Q: What does ML-hybrid DFT (HSE06) give for BaTi₆O₁₂(0 1 0) [P1̄, no. 2] (from the bulk band edges)?
A: The ionization energy is 4.01 eV.

Task: estimate the ML-DFT (r2SCAN) result for the (101) surface of Cd2Se3S [P21] (from the bulk band edges).
Answer: ionization energy 5.34 eV

Task: estimate the ML-hybrid DFT (HSE06) result for lanthanum niobate(2 0 1) [C2/c, no. 15] (from the bulk band edges).
Answer: ionization energy 6.93 eV

Task: estimate the ML-hybrid DFT (HSE06) result for BaCd₃ScGaO₇(202̄3) [P6₃mc, no. 186] (from the bulk band edges).
Answer: ionization energy 6.17 eV

Task: estimate the ML-hybrid DFT (HSE06) result for Rb₂Ge₂S₅(0 0 1) [C2/c, no. 15] (from the bulk band edges).
Answer: ionization energy 5.86 eV

Q: What does ML-hybrid DFT (HSE06) give for rhombohedral gadolinium oxyfluoride(101̄1) (from the bulk band edges)?
A: The ionization energy is 7.86 eV.

Q: What does ML-DFT (r2SCAN) give for YLuO₃(101̄0) [P6₃cm, no. 185] (from the bulk band edges)?
A: The ionization energy is 4.97 eV.

Q: What does ML-DFT (r2SCAN) give for sodamide(0 1 3) [Fddd, no. 70] (from the bulk band edges)?
A: The ionization energy is 4.37 eV.

Q: What does ML-DFT (r2SCAN) give for the (10-11) surface of LaKO2 [P63/mmc] (from the bulk band edges)?
A: The ionization energy is 3.40 eV.

Q: What does ML-hybrid DFT (HSE06) give for the (100) surface of RbB5O7(OH)2·H2O [P21/c] (from the bulk band edges)?
A: The ionization energy is 8.33 eV.

Task: estimate the ML-hybrid DFT (HSE06) result for Li₂BaMg(AsO₄)₂(0001) [P3̄, no. 147] (from the bulk band edges).
Answer: ionization energy 6.75 eV

Q: What does ML-hybrid DFT (HSE06) give for CaCuW₂O₈(1 0 1) [P1̄, no. 2] (from the bulk band edges)?
A: The ionization energy is 8.09 eV.

Task: estimate the ML-DFT (r2SCAN) result for TlNbO₂F₂(0 1 0) [Cc, no. 9] (from the bulk band edges).
Answer: ionization energy 7.03 eV

Task: estimate the ML-DFT (r2SCAN) result for MnP₄O₁₁(1 1 1) [P2₁/c, no. 14] (from the bulk band edges).
Answer: ionization energy 7.08 eV

Task: estimate the ML-hybrid DFT (HSE06) result for CScN₂(0 1 0) [Pna2₁, no. 33] (from the bulk band edges).
Answer: ionization energy 5.22 eV

Task: estimate the ML-hybrid DFT (HSE06) result for ScGe₄Ir₃Se₄(1 0 0) [P2₁3, no. 198] (from the bulk band edges).
Answer: ionization energy 5.37 eV